Machine-learning estimates, not calculations

* P31c Si3N4(10-10) on Pm-3m SrMnO3(110): estimated r²SCAN+rVV10 work of separation 3.2 J/m²
* NaBr(100) [Fm-3m] grown on ZnAl2Te4(100) [I-4]: estimated r²SCAN+rVV10 work of separation 0.2 J/m²
* Mo2N(101) [I41/amd] grown on Cu2SnTe3(010) [Imm2]: estimated r²SCAN+rVV10 work of separation 2.7 J/m²
* Fm-3m LaMg3(110) on P42/mnm RuO2(110): estimated r²SCAN+rVV10 work of separation 4.3 J/m²
* Li(100) [Im-3m] grown on YPd3(110) [Pm-3m]: estimated r²SCAN+rVV10 work of separation 2.6 J/m²
* Ni(111)/corundum-structured Ga2O3(11−20) stack: estimated r²SCAN+rVV10 (remark: this method failed a lab check: a work of adhesion's change between two substrates) work of separation 1.6 J/m²
* Nb(110) [Im-3m] grown on MoO2(100) [P21/c]: estimated r²SCAN+rVV10 work of separation 3.2 J/m²
* GaAs(100) [F-43m] grown on AlAs(100) [F-43m]: estimated r²SCAN+rVV10 work of separation 2.4 J/m²
* Fm-3m YSe(100) on Pm-3n Mo3Ge(100): estimated r²SCAN+rVV10 work of separation 2.1 J/m²
* WC(10-10) [P-6m2] grown on SrSnO3(001) [Pnma]: estimated r²SCAN+rVV10 (remark: this method failed a lab check: work of separation) work of separation 2 J/m²
* La2Hf2O7(110) [Fd-3m] grown on BaSb2O6(10-11) [P-31m]: estimated r²SCAN+rVV10 work of separation 0.8 J/m²
* Pt(111)/Ti-terminated Ti2SnC(0001) stack: estimated r²SCAN+rVV10 (remark: this method has passed no lab check, and failed one on pairs that react) work of separation 6.1 J/m²